Properties predicted by machine learning (not simulated directly):

junction between ZnₓCd₁₋ₓSe (x = 0.0625) and AlP, strained to GaP₀.₈₇₅Sb₀.₁₂₅ (001) | ML-HSE06 + SOC (remark: this method failed a lab check) | conduction-band edge of AlP above that of Zn₀.₀₆₂₅Cd₀.₉₃₇₅Se 0.47 eV